{"compound": "Td-WTe2–1L-GaS interface", "method": "ML-r2SCAN+rVV10 with HSE06 band edges", "remark": "this method failed a lab check", "n-type barrier height [eV]": 1.09}
{"compound": "monoclinic TiInAg2 (0 0 1) surface", "space_group": "P2_1/c, #14", "method": "ML-RPBE", "DFT (RPBE) adsorption energy for O* [eV]": -0.39}
{"compound": "hexagonal BaSr2Zn6", "space_group": "P6/mmm, #191", "method": "ML-r²SCAN", "predicted VBM–CBM gap [eV]": 0.00}
{"compound": "HoWB4", "space_group": "Pbam", "system": "at 300 K", "method": "ML-r²SCAN", "lattice thermal conductivity κ_l in the absence of isotopic disorder [W/m·K]": 39}